Compound  Symmetry  Method  Remark  Result
trigonal HfTa2Cr8Zn  P3m1  ML-DFT (r2SCAN)  -  K0 228 GPa
monoclinic Y4Si3S12  P2_1/c  ML-r2SCAN and r2SCAN+rVV10  -  total (electronic + ionic) dielectric constant 13.7
film of amorphous Ba0.6Si0.4O1.02N0.25 on 1L-MoS2  -  ML-r2SCAN with hybrid band edges  a learned potential made the glass; this method failed a lab check  CBO (Ba0.6Si0.4O1.02N0.25 minus MoS2) 2.90 eV
triclinic Y2PdPtZn4  P1  ML-DFT (r2SCAN)  -  predicted bandgap energy 0.00 eV